Estimated by a model fitted to DFT

According to ML-estimated HSE06 hybrid DFT, Ni on Zr's site next to W on Zr's site in monoclinic ZrO2 (space group P21/c) (remark: shallow levels aren't counted) has a (−/2−) charge transition level above the VBM of 3.96 eV.

According to estimated HSE06 hybrid DFT, Pt on C's site next to interstitial N in 4H-SiC (space group P63mc) (remark: shallow levels aren't counted) has a (−/2−) charge transition level above the VBM of 3.02 eV.

According to ML-HSE06 hybrid DFT, I on O's site next to interstitial H in α-Al2O3 (space group R-3c) (remark: shallow levels aren't counted) has a (3+/2+) charge transition level above the VBM of 0.21 eV.

At the estimated HSE06 hybrid DFT level, a pair made of Ga-site Ti and a H interstitial (Ti(Ga)–Hᵢ) in hexagonal gallium mononitride (remark: shallow levels aren't counted) shows a (2+/0) charge transition level above the VBM of 2.05 eV.

According to ML-HSE06 hybrid DFT, a pair made of Hf-site In and a Hf vacancy defect (In(Hf)–Vac(Hf)) in baddeleyite-type hafnium(IV) oxide (remark: shallow levels aren't counted) has a (+/0) charge transition level above the VBM of 0.66 eV.

According to ML-estimated HSE06 hybrid DFT, Lu on Si's site next to P on Si's site in alpha-quartz SiO2 (space group P3221) (remark: shallow levels aren't counted) has a (0/2−) charge transition level above the VBM of 6.63 eV.

At the ML-estimated HSE06 hybrid DFT level, La on Hf's site next to interstitial O in HfZrO4 (space group Pc) (an ordered alloy) (remark: shallow levels aren't counted) shows a (+/−) charge transition level above the VBM of 1.19 eV.